Bi$_{2}$Ge$_{2}$La$_{5}$ (No. 64); ML-r²SCAN+rVV10; modulus of rigidity: 25 GPa
IrSbSe (No. 198), As-for-Se substitution (As$_{Se}$); ML-HSE06 (remark: further charges may be stable); E(0/-1) - E$_{VBM}$: 0.1 eV
Mg(0001)/CaZrO$_{3}$(001) stack; ML-r²SCAN+rVV10 with HSE06 band edges; Schottky barrier height for electrons: 0.9 eV
Ac$_{3}$Be$_{5}$Cd$_{6}$La$_{3}$S$_{20}$ (No. 5); ML-r²SCAN; predicted bandgap energy: 2.3 eV
Cmcm YSi(010) on Fm-3m CaSe(100); ML-r²SCAN+rVV10 with HSE06 band edges (remark: this method failed a lab check); Schottky barrier height for electrons: 0.3 eV
natalyite (NaO$_{6}$Si$_{2}$V); ML-r²SCAN; average linear thermal expansivity at T = 300 K: 8 10⁻⁶/K
Ag$_{3}$Cu$_{2}$Sr (No. 129); ML-r²SCAN+rVV10; predicted bandgap energy: 0.0 eV
amorphous Si$_{0.9}$Sc$_{0.1}$O$_{1.95}$; ML-r²SCAN (remark: a learned potential made the glass); formation energy per atom: -3.0 eV per atom
Ag2BaSiS4 (I-42m), Dy on Ag's site, in the growth that favours it most; ML-r²SCAN+rVV10 with HSE06 band edges (remark: further charges may be stable); formation energy with the Fermi level at midgap: 2.9 eV
PaO(CO3)(OH) (P21); ML-r²SCAN; ε$_{s}$: 11
2L-HfBr$_{2}$; ML-r²SCAN+rVV10 (remark: this method failed a lab check); separation energy per unit area: 0.26 J/m^2
amorphous Si$_{0.48}$B$_{0.29}$Al$_{0.23}$O$_{1.74}$; ML-r²SCAN+rVV10 (remark: a learned potential made the glass); formation energy per atom: -2.9 eV per atom
cubic Ni$_{3}$Ge(100) on an orthorhombic NiFe$_{2}$O$_{4}$(100) [spinel (110)] substrate; ML-r²SCAN+rVV10 with HSE06 band edges (remark: this method failed a lab check); Schottky barrier height for electrons: 1.1 eV
BaTa3O4 (Amm2); ML-r²SCAN; formation energy: -2.4 eV per atom
Ca$_{2}$F$_{21}$In$_{3}$Mg$_{4}$ (No. 2), Se-for-F substitution (Se$_{F}$); ML-r²SCAN+rVV10 with HSE06 band edges (remark: further charges may be stable); E(+1/0) - E$_{VBM}$: 3.7 eV
La2Au4ScSi3 (P-4m2), (112) surface; ML-r²SCAN; r²SCAN ΔE$_{ads}$(H): -0.5 eV
O$_{3}$PdSe (No. 12), Ni-for-O substitution (Ni$_{O}$); ML-r²SCAN+rVV10 with HSE06 band edges (remark: further charges may be stable); E(+1/0) - E$_{VBM}$: 0.7 eV
LuIrIn (P-62m), (10-12) surface; ML-r²SCAN; electron work function: 3.8 eV
hexagonal Ti(10$\bar{1}$0) grown on tetragonal AlGaAs$_{2}$(100) [zincblende (110)]; ML-r²SCAN+rVV10 (remark: this method failed a lab check); work of separation per unit area: 2.8 J/m^2
Fe$_{2}$GeP$_{4}$Si (No. 82), Si vacancy defect (Vac$_{Si}$); ML-r²SCAN with HSE06 band edges (remark: further charges may be stable); E(+1/0) - E$_{VBM}$: 0.4 eV
3C-Ag(111) on a cubic InSb(100) substrate; ML-r²SCAN+rVV10 with HSE06 band edges (remark: this method failed a lab check); Schottky barrier height for electrons: -0.1 eV
As$_{3}$Bi$_{17}$O$_{43}$Pb$_{5}$V$_{2}$ (No. 166); ML-HSE06; predicted bandgap energy: 2.8 eV
(P,Rb)O$_{x}$-inserted amorphous SiO$_{2}$/HfO$_{2}$ (inserted cations: 75% P, 25% Rb); ML-r²SCAN (remark: a learned potential made the glass; this method failed a lab check; the HfO2 is largely crystalline); ΔV$_{T}$: -0.98 V
Tl2LiGeF6 (P21/c); ML-r²SCAN+U, with HSE06's ε∞; ε$_{s}$: 23
MgZr2ZnIn2 (I41md); ML-r²SCAN; predicted bandgap energy: 0.0 eV
F$_{6}$Fr$_{2}$LiTl (No. 225), (311) face; ML-r²SCAN; valence band maximum below the vacuum level: 6.8 eV
amorphous SiZrO$_{x}$N$_{y}$ (Si:Zr = 83:17, O:N = 78:22); ML-r²SCAN+rVV10 (remark: a learned potential made the glass); Young's modulus E: 100 GPa
O$_{8}$Ti$_{3}$Zn$_{2}$ (No. 57); ML-r²SCAN; modulus of rigidity: 59 GPa
Pd(001)/MgF$_{2}$(110) stack; ML-r²SCAN+rVV10 with HSE06 band edges; Schottky barrier height for electrons: 3.4 eV
N$_{24}$P$_{7}$ReZn$_{16}$ (No. 6); ML-r²SCAN; electronic part of the relative permittivity (ε$_{el}$): 5.7
BaCd$_{2}$Sb$_{2}$ (No. 62), interstitial Cd diffusion, ion charge: 3, path: the easiest; ML-r²SCAN+rVV10 on a learned potential's paths; migration barrier E$_{m}$: 0.4 eV
La$_{2}$O$_{3}$ (No. 145); ML-DD-r²SCANH with spin-orbit coupling; predicted bandgap energy: 6.0 eV